Estimated by a model fitted to DFT

Ir(111) on LaInO3(100) (orthorhombic perovskite structure); ML-predicted r²SCAN+rVV10 (remark: this method failed a lab check: a work of adhesion's change between two substrates); work of separation: 1.77 J/m²
tungsten monoboride (001)/lithium chloride (100); ML-predicted r²SCAN+rVV10 (remark: this method failed a lab check: work of separation); work of separation: 0.26 J/m²
silver pertechnetate (001)/tetragonal zirconia(100); ML-predicted r²SCAN+rVV10; work of separation: 0.86 J/m²
titanium nitride (100)/HgCdTe2(001) [zincblende (100)]; ML-predicted r²SCAN+rVV10 (remark: this method failed a lab check: work of separation); work of separation: 0.65 J/m²
lanthanum bismuthide (100)/MgAl2Se4(0001); ML-predicted r²SCAN+rVV10 (remark: this method failed a lab check: work of separation); work of separation: 0.26 J/m²
I4/mmm TiH2(101) on P6/mmm YbSi2(10-11); ML-predicted r²SCAN+rVV10; work of separation: 1.67 J/m²
niobium diarsenide (001)/rhombohedral gallium oxide (01-12); ML-predicted r²SCAN+rVV10 (remark: this method failed a lab check: work of separation); work of separation: 2.09 J/m²
lithium oxide (110) (antifluorite structure)/calcium(111) interface; ML-predicted r²SCAN+rVV10 (remark: this method failed a lab check: a work of adhesion's change between two substrates); work of separation: 0.88 J/m²
cobalt disilicide (110)/ZnO2H2(001); ML-predicted r²SCAN+rVV10 (remark: this method failed a lab check: work of separation); work of separation: 1.26 J/m²
Ti2InN(10-10)/platinum(100); ML-predicted r²SCAN+rVV10; work of separation: 3.41 J/m²
tantalum diboride (10-11)/scandium chloride (0001); ML-predicted r²SCAN+rVV10 (remark: this method failed a lab check: work of separation); work of separation: 0.28 J/m²
titanium dioxide (101) (rutile structure)/chromium(110) interface; ML-predicted r²SCAN+rVV10 (remark: this method failed a lab check: a work of adhesion's change between two substrates); work of separation: 2.21 J/m²